Read every value below as a machine-learned estimate of what the stated method would give, not as a calculation or measurement. Some random noise has been added.

The table lists the surrogate r2SCAN solute segregation energy (energy with the dopant at its preferred interface site less that with it in the semiconductor) for the IrSi/SiGe (110) interface with the sodium interstitial (remark: an idealized interface) as -2.0 eV.
In this work, the interfacial dopant segregation energy for the La$_{2}$O$_{3}$/Ge (100) heterointerface hosting tellurium substituting for Ge (remark: an idealized interface; a learned potential made the glass) at the surrogate r2SCAN level is -1.5 eV.
Based on surrogate r2SCAN, the segregation energy per atom (most stable interface position minus a position inside the semiconductor) for the indium-on-Si substitution at the interface of Pt on Si (111) (remark: an idealized interface) is estimated at -2.0 eV.
Based on surrogate r2SCAN+rVV10, the film-substrate work of separation (including relaxation, with the impurity remaining on the surface where it is more stable) for Mg (0001) on MgO (001) with oxygen at a dose of 9.3e14 cm^-2 trapped beneath the film (remark: this method failed a lab check: a work of adhesion's change between two substrates) is estimated at 1.8 J m-2.
The short answer is that the surrogate HSE06 binding energy for neutral pair from neutral constituents (> 0 is attractive) for an interstitial Co atom complexed with S on the O site in copper oxide (Cu2O) (No. 224) is 0.21 eV.
In the case of the Ru (0001)/Y$_{2}$SiO$_{5}$ ($\bar{1}$11) boundary decorated with manganese at a dose of 2.6e14 cm^-2 (remark: this method failed a lab check: a work of adhesion's change between two substrates), the impurity-modified work of separation from surrogate r2SCAN+rVV10 is 1.42 J m-2.
Estimated E_bind (positive if bound) for neutral defects for substitutional Re on the Zn site complexed with substitutional Cl on the O site in B4 ZnO (surrogate HSE06): about 0.60 eV.
According to surrogate HSE06, the binding energy of the complex for neutral defects (positive if bound) for Zr on Ge's site next to interstitial Hf in zinc-blende SiGe (F-43m, an ordered alloy) equals 1.74 eV.
Note that the surrogate r2SCAN+rVV10 work of separation for the interface between Co (0001) and baddeleyite-type HfO$_{2}$ (111) containing 0.44 ML of fluorine (remark: this method failed a lab check: a work of adhesion's change between two substrates) is 1.1 J m-2.
